amorphous Se$_{0.66}$As$_{0.13}$Ge$_{0.12}$Ga$_{0.09}$; ML-r2SCAN+D3 (remark: a learned potential made the glass); predicted gap without tail states 1.67 eV
amorphous As77La12Y11 oxide; ML-r2SCAN+rVV10 (remark: a learned potential made the glass); material density 4.57 g/cm³
InMo4Se8 [R3m]; ML-HSE06 hybrid DFT; predicted band gap 0.97 eV
BiLaSe$_3$ [Pm, No. 6], (010) facet; an ML model of the study of adsorption in HSE06+D4 (starting from r2SCAN+rVV10's structures); H adsorption energy (HSE06+D4) 0.51 eV
BCl$_2$Ge$_2$NaO$_3$ [C2, No. 5]; ML-r2SCAN meta-GGA; m$_e$* 0.93 m_e
HoSe$_4$V [I$\bar{4}$2d, No. 122]; ML-r2SCAN meta-GGA; optical permittivity ε$_{opt}$ 9.6
junction between CdTe$_{0.25}$S$_{0.75}$ and GaSb on a (001) InAs$_{0.5625}$P$_{0.4375}$ substrate; ML-HSE06 with spin–orbit coupling (remark: this method failed a lab check); ΔE$_v$ (CdS$_{0.75}$Te$_{0.25}$ relative to GaSb) -1.40 eV
amorphous Si48Al37Hf15 oxynitride with 9% N; ML-r2SCAN with HSE06's shift (remark: a learned potential made the glass; this method failed a lab check); predicted Tauc gap 5.49 eV